Machine-learning estimates, not calculations

When migration of the tantalum interstitial in wurtzite AlN (q=0) is calculated with ML-HSE06, the migration barrier is 1.71 eV.